Neural-network predictions for real and hypothetical materials:

compound	space group	functional	low-frequency dielectric constant
yttrium gold oxide Y3AuO6	Pm	ML-r²SCAN	15